Estimates, from a fitted model

Each compound, then its ML-estimated band gap [electron-volts]
Lu0.8Pr0.2TaO4: 4.82
Zn3Ag2(SiS4)2: 3.24
KSmZnSe3: 2.46
ZrSe1.9S0.1 (P-3m1): 1.11
Na4Zn(SiSe3)2: 2.86
Lu0.96Pr0.04PO4: 8.57
CdIn2SiP4: 1.98
Ba1.8Sr1.2La3Cu6O14: 1.59